Surrogate-model predictions for possibly hypothetical materials:

Calculations on a Cr substitutional on Sn (CrSn) in P₄SiSnZn₂ [#82] with ML-HSE06 hybrid DFT (remark: further charges may be stable) yield an E(0/-1) - E_VBM of 0.78 eV.